Machine-learning estimates, not calculations

β-Ga2O3 (C2/m, monoclinic), diffusion of the P_O-V_O complex, q = +1 by estimated hybrid DFT (HSE06) → migration barrier 2.52 eV
zinc-blende AlAs (F-43m, cubic), Sb interstitial migration, q = +1 by ML-estimated DFT (r2SCAN) → migration barrier 0.97 eV
diamond-cubic C (Fd-3m, cubic), O interstitial migration, q = +2 by ML-estimated DFT (r2SCAN) → migration barrier 3.89 eV
rock-salt MgO (Fm-3m, cubic), Cr interstitial migration, q = +2 by estimated DFT (r2SCAN) → migration barrier 0.65 eV